Compound & Method & γ$_{int}$ [J/m²] \\
\hline
Sr$_5$Si$_3$ deposited on ZnS(110) & ML-DFT (r2SCAN) & -1.47 \\
MgIr2 on Ga2AsP(001) & ML-DFT (r2SCAN) & 0.56 \\
Re deposited on AlGaN$_2$(0001) & ML-DFT (r2SCAN) & 2.23 \\
Cu2As on Si(001) & ML-DFT (r2SCAN) & 0.46 \\
Nb$_3$Ir deposited on In$_2$AsP(110) & ML-DFT (r2SCAN) & 0.71 \\
AuZn deposited on 6H-SiC(000$\bar{1}$) & ML-DFT (r2SCAN) & 1.66 \\
Co deposited on BAs(110) & ML-DFT (r2SCAN) & 2.14 \\
LaRh3 on BP(110) & ML-DFT (r2SCAN) & 0.49 \\
Ta$_2$Si deposited on AlSb(110) & ML-DFT (r2SCAN) & 1.50 \\
PdSn$_4$ deposited on 6H-SiC(0001) & ML-DFT (r2SCAN) & 1.55 \\
Ti deposited on InGaAs$_2$(110) & ML-DFT (r2SCAN) & -1.07 \\
RhSn$_2$ deposited on c-BN(001) & ML-DFT (r2SCAN) & 4.84 \\